Learned estimates of DFT results for known or invented materials (not first-principles results)

interface of Ga0.8125In0.1875N with In0.3125Al0.1875Ga0.5N (substrate: GaN(10−10))
functional: ML-HSE06 + spin-orbit coupling
remark: this method failed a lab check
Ev(In0.1875Ga0.8125N) - Ev(In0.3125Al0.1875Ga0.5N): 0.02 eV